Surrogate-model predictions

Within ML-estimated r²SCAN+rVV10, NiSb (0001) on a V2GaC (0001) substrate is found to have a work per unit area to separate the interface into two free surfaces of 4.37 J/m^2.

Within ML-estimated r²SCAN+rVV10, Cu(111) on NiSi(210) (MnP structure) (remark: this method has passed no lab check, and failed one on pairs that react) is found to have a reversible work per unit area to separate the interface into two free surfaces of 3.12 J/m^2.

Within ML-estimated r²SCAN+rVV10, PdSb2 (100) on a V3B2 (100) substrate is found to have a work per unit area to separate the interface into two free surfaces of 3.01 J/m^2.

Within ML-estimated r²SCAN+rVV10, the Al3Sc (111)–TaSi2 (10−11) interface (remark: this method has passed no lab check, and failed one on pairs that react) is found to have a reversible work per unit area to separate the interface into two free surfaces of 2.81 J/m^2.

hexagonal Co (10-10) on a Bi2O2Se (112) substrate was studied in ML-estimated r²SCAN+rVV10 (remark: this method failed a lab check: work of separation), where its work per unit area to separate the interface into two free surfaces equals 1.57 J/m^2.

Within ML-estimated r²SCAN+rVV10, Nb3Pt (111) on a La2O2S (0001) substrate (remark: this method failed a lab check: work of separation) is found to have a work per unit area to separate the interface into two free surfaces of 2.65 J/m^2.

Ca(111) on Hf-ended SrHfO3(010) (orthorhombic perovskite structure) was studied in ML-estimated r²SCAN+rVV10 (remark: this method failed a lab check: a work of adhesion's change between two substrates), where its reversible work per unit area to separate the interface into two free surfaces equals 1.3 J/m^2.

Within ML-estimated r²SCAN+rVV10, Fm-3m PbS(111) on Pmmm KAuO2(001) is found to have a work per unit area to separate the interface into two free surfaces of 0.27 J/m^2.

Within ML-estimated r²SCAN+rVV10, LiPd (0001) on a PtSn2 (110) substrate is found to have a work per unit area to separate the interface into two free surfaces of 2.14 J/m^2.

NbP (001) on a RuAl2 (001) substrate was studied in ML-estimated r²SCAN+rVV10 (remark: this method failed a lab check: work of separation), where its work per unit area to separate the interface into two free surfaces equals 3.91 J/m^2.

I41/amd Mo2N(001) on F-43m GaSb(110) was studied in ML-estimated r²SCAN+rVV10 (remark: this method failed a lab check: work of separation), where its work per unit area to separate the interface into two free surfaces equals 1.51 J/m^2.

Fm-3m Pt(110) on P4/nmm PrOCl(001) was studied in ML-estimated r²SCAN+rVV10 (remark: this method failed a lab check: work of separation), where its work per unit area to separate the interface into two free surfaces equals 0.89 J/m^2.

ScPd3 (111) on a monoclinic MoO2 (010) substrate was studied in ML-estimated r²SCAN+rVV10, where its work per unit area to separate the interface into two free surfaces equals 2.21 J/m^2.

Within ML-estimated r²SCAN+rVV10, Cu3Ge (001) on a MnPt (110) substrate is found to have a work per unit area to separate the interface into two free surfaces of 2.92 J/m^2.

Within ML-estimated r²SCAN+rVV10, NiSi (111) on a Hf (10-10) substrate is found to have a work per unit area to separate the interface into two free surfaces of 4.3 J/m^2.

Within ML-estimated r²SCAN+rVV10, NbGe2 (10-11) on a FeNi (100) substrate is found to have a work per unit area to separate the interface into two free surfaces of 3.52 J/m^2.